Task: estimate the ML-r2SCAN+rVV10 result for Ta0.73Hf0.18Bi0.09Ox glass (remark: a learned potential made the glass).
Answer: formation energy -3.0 eV/atom

Q: What does ML-r2SCAN+rVV10 give for melt-quenched amorphous C-Si-H (17 at.% Si and 11 at.% H, balance C, ρ = 2.452 g/cm³) (remark: a learned potential made the glass)?
A: The formation energy is 0.4 eV/atom.

Task: estimate the ML-r2SCAN+rVV10 result for Al0.63Si0.2Zr0.17Ox glass (remark: a learned potential made the glass).
Answer: formation energy -3.2 eV/atom

Q: What does ML-r2SCAN+rVV10 give for Si0.61La0.21Mg0.12K0.06Ox glass (remark: a learned potential made the glass)?
A: The formation energy is -3.2 eV/atom.

Q: What does ML-r2SCAN+rVV10 give for amorphous In49Te32Al19 oxide (remark: a learned potential made the glass)?
A: The formation energy is -1.9 eV/atom.

Task: estimate the ML-DFT-r2SCAN result for non-crystalline Co0.46Ni0.27Ta0.15Si0.12 (remark: a learned potential made the glass).
Answer: formation energy -0.1 eV/atom

Task: estimate the ML-r2SCAN+rVV10 result for amorphous Ti72As28 oxide (remark: a learned potential made the glass).
Answer: formation energy -2.8 eV/atom

Q: What does ML-r2SCAN+rVV10 give for amorphous Hf40Ni38Nb22 oxide (remark: a learned potential made the glass)?
A: The formation energy is -3.0 eV/atom.